# Predictions of a model fitted to DFT for known or invented materials (not calculations)

ML-r2SCAN predicts that KMg(PLi)(PLi2) (C2) has an electronic permittivity of 5.35.
ML-r2SCAN predicts that Mn5Fe2S8 (P2) has an electronic permittivity by r2SCAN of 7.07.
ML-HSE06 predicts that MgSr<sub>2</sub>BaSi<sub>2</sub>O<sub>8</sub> (P-3) has an electronic permittivity of 3.03.
ML-HSE06 gives Tl3I2Br (Immm) an electronic permittivity of 5.12.
ML-HSE06 gives MgRbFr<sub>2</sub>H<sub>5</sub> (P2<sub>1</sub>) an electronic permittivity of 3.02.
ML-r2SCAN+U and HSE06 predicts that manganese(II) molybdate (P2/c) has an electronic permittivity of 5.38.
ML-r2SCAN gives Ti<sub>4</sub>CaBa<sub>3</sub>Te<sub>9</sub>O<sub>3</sub> (P-1) an electronic permittivity by r2SCAN of 10.1.
ML-r2SCAN gives Sr8PbMg7O16 (Cm) an electronic permittivity by r2SCAN of 3.73.
ML-r2SCAN and HSE06 predicts that EuBeH4 (Cmc21) has an electronic permittivity of 4.81.
ML-r2SCAN predicts that LiNdSe2 (R-3m) has an electronic permittivity by r2SCAN of 6.32.
ML-r2SCAN gives Nd<sub>2</sub>Ge<sub>2</sub>Se<sub>5</sub> (P-3m1) an electronic permittivity by r2SCAN of 11.4.
ML-r2SCAN predicts that AlGaMgSiN<sub>4</sub> (I-4) has an electronic permittivity of 4.51.
ML-r2SCAN gives Na<sub>3</sub>Rb<sub>2</sub>KSbSe<sub>8</sub> (P2<sub>1</sub>) an electronic permittivity of 4.74.
ML-r2SCAN gives YAsS<sub>4</sub> (I4<sub>1</sub>/amd) an electronic permittivity of 5.71.
ML-r2SCAN gives AlNbFe<sub>2</sub> (Fm-3m) an electronic permittivity of 30.9.
ML-r2SCAN gives RuTiK<sub>4</sub>S<sub>3</sub>O<sub>3</sub> (Pnma) an electronic permittivity of 3.85.
ML-r2SCAN predicts that ZnPdC<sub>4</sub>N<sub>4</sub> (P4<sub>2</sub>/mcm) has an electronic permittivity of 2.57.
ML-HSE06 predicts that KLa2IrN6 (P21/c) has an electronic permittivity of 7.67.
ML-HSE06 predicts that CuAl2AsTe2 (I-4m2) has an electronic permittivity of 7.91.
ML-HSE06 predicts that C<sub>15</sub>H<sub>23</sub>AlSi (P-1) has an electronic permittivity of 2.68.
ML-HSE06 gives NaPtF5 (C2/c) an electronic permittivity of 2.40.
ML-r2SCAN predicts that ZrUBa<sub>3</sub>S<sub>6</sub> (Cc) has an electronic permittivity by r2SCAN of 9.5.
ML-r2SCAN predicts that CaBaRb<sub>2</sub>Br<sub>6</sub> (P2<sub>1</sub>/c) has an electronic permittivity of 2.72.
ML-r2SCAN gives Ga<sub>3</sub>AgAs<sub>2</sub>Se<sub>2</sub> (P-4m2) an electronic permittivity of 10.1.
ML-HSE06 predicts that CoCuBaF<sub>6</sub> (C2) has an electronic permittivity of 2.20.
ML-r2SCAN gives Sn<sub>2</sub>NiFeV<sub>2</sub> (P1) an electronic permittivity of 29.9.
ML-r2SCAN predicts that PrLiO<sub>2</sub> (R-3m) has an electronic permittivity of 3.76.
ML-HSE06 predicts that AgCaF<sub>6</sub> (P-1) has an electronic permittivity of 3.43.
ML-HSE06 gives UTl2Po3O10 (P-1) an electronic permittivity of 4.81.
ML-r2SCAN gives Cs<sub>3</sub>TeO<sub>3</sub>F<sub>3</sub> (R3) an electronic permittivity of 2.47.
ML-r2SCAN+U and HSE06 predicts that Fe<sub>2</sub>Cs<sub>8</sub>O<sub>7</sub> (P2<sub>1</sub>/c) has an electronic permittivity of 3.31.
ML-HSE06, on the structure from r2SCANh predicts that Ba3Al4O9 (R3m) has an electronic permittivity in HSE06 of 2.87.